Estimated by a model fitted to DFT

## hexagonal La2O3, K on La's site next to a vacancy of La
estimated HSE06 results
binding energy, neutral complex from neutral partners: 1.22 eV

## tetragonal SrTiO3 (I4/mcm), Ni at a site normally held by Ti and Zn at a site normally held by Ti on neighbouring sites
ML-predicted HSE06 results
complex binding energy, Ni_Ti(0) + Zn_Ti(0) → Ni_Ti–Zn_Ti(0): 0.45 eV

## bixbyite In2O3, one Y atom in place of a host In atom as a nearest neighbour of the Sn-on-In substitution
ML-HSE06 results
binding energy (positive if they attract) (between neutral defects): 0.02 eV

## zinc-blende GaP (F-43m), nearest-neighbor pair of an extra, interstitial Na atom and substitutional Cd on the Ga sublattice
ML-estimated HSE06 results
pair binding energy (Cd_Ga(-1) + Na_i(+1) → Cd_Ga–Na_i(0)): 0.51 eV

## crystalline InGaZnO4, with Ga and Zn ordered in rows, Li on Zn's site next to Zr on Zn's site
ML-estimated HSE06 results
energy released by the reaction Li_Zn(-1) + Zr_Zn(+2) → Li_Zn–Zr_Zn(+1): 0.9 eV

## silicon, nearest-neighbor pair of an O atom at an interstitial site and a Fe interstitial
estimated HSE06 results
binding energy (positive if they attract) (between neutral defects): 0.43 eV

## anatase TiO2 (I41/amd), Ba on Ti's site next to Ba on Ti's site
surrogate HSE06 results
remark: shallow levels aren't counted
0/-2 thermodynamic level (from VBM): 1.7 eV

## wurtzite AlN, complex of Ti occupying one Al site and Mn occupying one Al site at nearest-neighbour separation
ML-HSE06 results
neutral complex dissociation energy: 2.04 eV

## Cu2O (Pn-3m), +3 state of Ru_int, cuprite
ML-estimated r2SCAN results
migration enthalpy: 1.05 eV

## rhombohedral LaAlO3, substitutional Zn on the Al sublattice beside Sr substituting for Al
estimated HSE06 results
binding energy (positive if they attract) (Sr_Al(0) + Zn_Al(0) → Sr_Al–Zn_Al(0)): 0.57 eV

## β-Si3N4, zirconium atom occupying a silicon site beside magnesium at a silicon site
ML-HSE06 results
remark: shallow levels aren't counted
transition level above valence band (-1/-2): 1.52 eV

## wurtzite GaN (P63mc), nearest-neighbor pair of a chromium atom at an interstitial site and scandium at a gallium site
ML-estimated HSE06 results
remark: shallow levels aren't counted
+2/+1 level relative to the VBM: 1.65 eV

## cubic BN, nearest-neighbour pair of the F interstitial and As substituting for B
surrogate HSE06 results
remark: shallow levels aren't counted
ε(+1/-1) − E_V: 4.33 eV

## zinc-blende GaAs (F-43m), S on As's site next to Y on Ga's site
estimated HSE06 results
binding energy at E_F = mid-gap: 0.33 eV

## 4H-SiC, Cl_i-N_i complex
estimated HSE06 results
remark: shallow levels aren't counted
ε(+2/+1) above the valence band maximum: 0.76 eV

## diamond (C), nearest-neighbor pair of interstitial chlorine and substitutional sulfur on the carbon sublattice
estimated HSE06 results
remark: shallow levels aren't counted
transition level above valence band (+3/+2): 0.18 eV

## zinc-blende AlAs, Si_As substitution beside Ca on the Al site
surrogate HSE06 results
remark: shallow levels aren't counted
thermodynamic charge transition level (-1/-2) from the valence band: 1.05 eV

## monoclinic HfO2 (P21/c), Mn atom occupying a Hf site next to Sr at a Hf site
estimated HSE06 results
binding energy of the complex formed via Mn_Hf(-3) + Sr_Hf(-2) → Mn_Hf–Sr_Hf(-5): -1.14 eV

## bulk 2H-MoS2, 1NN complex of one H atom in an interstitial position with substitutional Sc on the Mo site
estimated HSE06 results
remark: shallow levels aren't counted
transition level above valence band (0/-1): 0.17 eV

## rutile SnO2, B on Sn's site next to La on Sn's site
estimated HSE06 results
association energy for B_Sn(-1) + La_Sn(-1) → B_Sn–La_Sn(-2): 0.33 eV

## zinc-blende ZnSe, Sn_Zn-V_Zn pair
ML-HSE06 results
complex binding energy for total charge 0: 1.63 eV

## monoclinic ZrO2, Ti_Zr substitutional defect next to the Ta_Zr substitutional defect
ML-HSE06 results
remark: shallow levels aren't counted
+1/0 thermodynamic level (from VBM): 3.51 eV

## β-Ga2O3, Cl on O's site next to interstitial Cr
estimated HSE06 results
equilibrium binding energy at mid-gap: -0.88 eV

## litharge-type SnO, C_O-Ge_Sn complex
ML-predicted HSE06 results
binding energy of the +4 complex: 0.82 eV

## HfZrO4 (Pc), nearest-neighbour pair of Ta at a site normally held by Hf and substitutional S on the O site, an ordered alloy
estimated HSE06 results
binding energy (positive if they attract) (Fermi level at the host's own trapped hole's level): -0.94 eV

## cubic Sc2O3, C at an O site next to N in place of one O atom
estimated HSE06 results
complex binding energy with E_F at the conduction band's bottom: -0.42 eV

## 2H-WS2 (P63/mmc), Be substituting for W paired with I on the S site
ML-estimated HSE06 results
binding energy at E_F = the valence band's top: 0.99 eV

## α-Ge, substitutional indium on the germanium sublattice paired with interstitial sodium
surrogate HSE06 results
energy released by the reaction In_Ge(-1) + Na_i(+1) → In_Ge–Na_i(0): 0.42 eV

## wurtzite ZnO, F at an interstitial site in the first coordination shell of a single In atom replacing Zn
ML-estimated HSE06 results
binding energy (positive if they attract) (In_Zn(+1) + F_i(-1) → In_Zn–F_i(0)): 0.72 eV

## cubic BAs, substitutional arsenic on the boron sublattice paired with substitutional indium on the boron sublattice
ML-estimated HSE06 results
remark: shallow levels aren't counted
ε(+2/+1) above the valence band maximum: 0.84 eV

## CoSi2 (Fm-3m), vacancy-assisted Na on Co sites (with V_Co), fluorite-type
ML-estimated r2SCAN results
hopping barrier for long-range diffusion: 2.95 eV

## alpha-quartz SiO2 (P3221), substitutional S on the O site immediately neighbouring P on the O sublattice
estimated HSE06 results
binding energy of the neutral pair: 0.56 eV